Estimates, from a fitted model

YLuS3 (Cmcm) — ML-estimated bandgap: 2.58 eV